A fitted model's guesses for real and hypothetical materials.

crystal & space group & functional & elastic modulus c13 [GPa] \\
\hline
rhombohedral Y2Mn3Ti2 & R-3m & ML-r2SCAN & 29 \\
tetragonal AuPt9Hf2 & P4/mmm & ML-r2SCAN & 199 \\
orthorhombic RuPdNi4La2 & Pmna & ML-r2SCAN & 89 \\
ErBr & R-3m & ML-r²SCAN+rVV10 & 12 \\
BaCaAl2Si2 & Pmm2 & ML-r2SCAN & 26 \\
monoclinic WScN3 & P2_1/m & ML-r2SCAN & 83 \\
orthorhombic AuNiSr2 & Amm2 & ML-r2SCAN & 27 \\
triclinic MoAs2O7 & P1 & ML-r²SCAN+U & 29 \\
orthorhombic AlHgLa & Imm2 & ML-r2SCAN & 41 \\
tetragonal PtCrZn6Mn11Ca & P4/mmm & ML-r2SCAN & 62 \\
tetragonal Zn2AlMn9 & P4/mmm & ML-r2SCAN & 64 \\
triclinic Mg3Si9O20 & P1 & ML-r²SCAN+U & 24 \\
monoclinic CeBaP2S6 & P2_1/c & ML-r²SCAN+rVV10 & 24 \\
monoclinic TiSrGe3O9 & P2_1 & ML-r2SCAN & 58 \\
tetragonal Al5ThCa2GeSe7 & I4/mmm & ML-r²SCAN+rVV10 & 32 \\
monoclinic Li3AlF6 (lithium hexafluoroaluminate) & P2_1/c & ML-r2SCAN & 41 \\
orthorhombic Ti3La4Si & Pmm2 & ML-r2SCAN & 29 \\
rhombohedral Sn4AgNi2 & R-3m & ML-r2SCAN & 58 \\
La6TaS5 & C2/m & ML-r²SCAN+rVV10 & 61 \\
orthorhombic Rb2Te3 & Cmc2_1 & ML-r²SCAN+rVV10 and r²SCAN & 9 \\
SrNi4P3 & P4/mmm & ML-r2SCAN & 83 \\
ZrPd3Au2 & Cmmm & ML-r2SCAN & 142 \\
monoclinic Al2Sc14P5Se9 & P2_1/m & ML-r²SCAN+rVV10 & 52 \\
orthorhombic LaLiGeO4 & Pbcn & ML-r2SCAN & 73 \\
AuCrS2 & R-3m & ML-r2SCAN & 61 \\
La2PdSn & C2/m & ML-r2SCAN & 42 \\
Nb14Se5 & Pnma & ML-r2SCAN & 113 \\
orthorhombic Pr4O8PCl & Pmn2_1 & ML-r2SCAN & 71 \\
LaMgNiAg2 & P4/nmm & ML-r2SCAN & 62 \\
monoclinic PtCa2Ge & P2_1/m & ML-r2SCAN & 36 \\
BaSr3Ca4Be4As8 & P63/mmc & ML-r²SCAN+rVV10 and r²SCAN & 25 \\
tetragonal Pt2Nd2O5S2 & I4/mmm & ML-r2SCAN & 90 \\